ML-r²SCAN predicts that Cs$_{2}$Nb$_{2}$Sb$_{2}$Te$_{5}$S$_{5}$ (space group P$\bar{1}$) has a theoretical density of 4.34 g cm⁻³.
ML-r²SCAN predicts that Y2HfInN (space group P4/mmm) has a reflectivity at 650 nm of 51.8 %.
ML-r²SCAN with HSE06 band edges gives a scandium-site vacancy in Sc$_{3}$RhS$_{2}$O$_{4}$ (space group P1) (in the growth that favours it most) (remark: further charges may be stable) an energy of formation for net charge +1 with the electron chemical potential at the VBM of 2.80 eV.
ML-r²SCAN+rVV10 gives Ni$_{3}$RuSb$_{3}$ (space group P2$_{1}$/c) a bulk modulus B of 137 GPa.
ML-r²SCAN gives YAgSe$_{2}$ (space group P3m1) a Poisson's ratio (μ) of 0.390.
ML-r²SCAN+rVV10 gives a cubic BaNbO$_{3}$(100)/hexagonal Ru(0001) junction a work function difference (film minus the substrate) of -2.82 eV.
ML-r²SCAN gives Ba$_{2}$SbF (space group P$\bar{3}$m1) an E(VB) − E(VB−1) of 0.005 eV.
ML-r²SCAN predicts that ScZrNiGa (space group P4mm) has a bulk modulus B of 110 GPa.
ML-r²SCAN predicts that Ni5GeSi (space group P4/mmm) has a reflectivity at 633 nm of 66.0 %.
ML-r²SCAN+rVV10 and r²SCAN gives Ba$_{4}$Ca$_{2}$Cd$_{2}$HgTe$_{9}$ (space group P2$_{1}$/m) a total intensity of the IR-active modes of 3029 km/mol.
ML-r²SCAN+rVV10 with HSE06 band edges predicts that Te on Zn's site in Zn2TeSe (space group I-42d) (remark: further charges may be stable) has a transition level ε(0/-) measured down from the CBM of 0.69 eV.
ML-r²SCAN+rVV10 with HSE06 band edges predicts that the cubic Mo$_{3}$Si(111)/rhombohedral InSe(0001) interface (remark: this method failed a lab check) has an E$_{F}$ − E$_{v}$ at the interface of 0.58 eV.
ML-r²SCAN+rVV10 shifted to the HSE06 gap gives Ca3P2 (space group R-3c) a n$_{⊥c}$ (λ = 589 nm) of 2.88.
ML-r²SCAN gives Ba$_{2}$PbAmO$_{6}$ (space group P$\bar{1}$) a predicted energy gap including spin-orbit interaction of 0.27 eV.
ML-r²SCAN predicts that Ca2C (space group P4/mmm) has an imaginary dielectric function ε$_{2}$ (interband only) at 1.5 eV of 6.5.
ML-r²SCAN gives Ge$_{3}$Ni$_{2}$Si$_{4}$ (space group C2/m) a largest principal plasma frequency of 4.82 eV.
ML-r²SCAN+rVV10 with HSE06 band edges gives the fcc Cu(100)/rhombohedral Sr$_{3}$P$_{2}$O$_{8}$(01$\bar{1}$2) interface, coincidence cell 2 (remark: this method failed a lab check) an E$_{F}$ − E$_{v}$ at the interface of 4.28 eV.
ML-r²SCAN predicts that Ca$_{3}$LaPt$_{8}$ (space group R3m) has an imaginary dielectric function ε$_{2}$ (interband only) at 0.5 eV of 51.
ML-r²SCAN predicts that Mg3ZnSc8Te16 (space group P-4m2) has a cohesive energy of 3.95 eV/atom.
ML-r²SCAN+rVV10 gives In7Ge2Te2 (space group Imm2) a density of states at the Fermi energy of 0.267 per eV per atom.
ML-r²SCAN gives Ca$_{9}$Mn$_{4}$Al$_{2}$Tc$_{9}$Sn$_{24}$ (space group P4/mmm) a visible light transmittance of a 10 nm film of 25.0 %.
ML-r²SCAN predicts that Hf6Ta9Al10Co5C5 (space group P4/n) has a 11 component of the elastic stiffness tensor in Voigt notation of 347 GPa.
ML-r²SCAN predicts that Ca$_{2}$MgAu$_{4}$Ge$_{3}$ (space group P$\bar{4}$m2) has an imaginary part of the dielectric function at 633 nm of 12.6.
ML-r²SCAN+rVV10 gives a tetragonal BiOI(001)/cubic BeSe(100) junction, coincidence cell 2 an interfacial dipole of -0.92 eV.
ML-r²SCAN gives Sr4CaCr2O8 (space group I4/mmm) a below-gap reflectance of 0.121.
ML-r²SCAN gives Ca$_{4}$Mg$_{2}$I$_{2}$BrN$_{3}$ (space group P$\bar{3}$m1) a c-axis electron effective mass of 1.49 m0.
ML-r²SCAN+rVV10 gives Ba3Sr2Sb4 (space group P4mm) a reflectivity at 550 nm of 35.6 %.
ML-r²SCAN shifted to the HSE06 gap predicts that Ba3MgPtSe6 (space group R-3c) has a n$_{⊥c}$ (λ = 589 nm) of 2.90.
ML-r²SCAN predicts that Ca$_{3}$EuGe$_{7}$Au (space group C2/m) has a bandwidth of hyperbolic dispersion of 0.000 eV.
ML-r²SCAN+rVV10 gives Pu$_{4}$SbPN$_{2}$ (space group P2/m) an absorption cross section per particle volume (C$_{abs}$/V) for a small sphere immersed in water, 700 to 1350 nm of 5.30 μm²/μm³.
ML-r²SCAN+rVV10 gives Ba$_{4}$Te$_{3}$S (space group R$\bar{3}$m) an electron density-of-states effective mass of 1.01 m0.
ML-r²SCAN predicts that SrLaGa$_{3}$CuPt$_{2}$O$_{10}$ (space group P4mm) has a maximum integrated spin magnetization within an atomic sphere of 0.60 μB.